{"compound": "LaFeF6", "space_group": "R-3", "method": "ML-PBEsol+U", "optical permittivity ε_opt": 2.56}
{"compound": "ordered Ca0.2Sr0.8O", "space_group": "C2/m, no. 12", "method": "ML-r2SCAN", "high-frequency dielectric constant ε∞ (r2SCAN)": 3.52}
{"compound": "CaAs3O7", "space_group": "Pnma, no. 62", "method": "ML-r2SCAN+U and HSE06", "optical permittivity ε_opt": 3.34}
{"compound": "TlAlF6", "space_group": "Pmn21, no. 31", "method": "ML-r2SCAN", "high-frequency dielectric constant ε∞ (r2SCAN)": 2.56}
{"compound": "KHgF3", "space_group": "Pm-3m, no. 221", "method": "ML-HSE06", "optical permittivity ε_opt": 2.49}
{"compound": "ScSi2N3Cl2", "space_group": "R32, no. 155", "method": "ML-r2SCAN", "high-frequency dielectric constant ε∞ (r2SCAN)": 3.80}
{"compound": "BaBe2Si2O7", "space_group": "Pmn21, no. 31", "method": "ML-r2SCAN", "optical permittivity ε_opt": 2.93}
{"compound": "CuNiGe2O6", "space_group": "P-1, no. 2", "method": "ML-HSE06", "optical permittivity ε_opt": 3.67}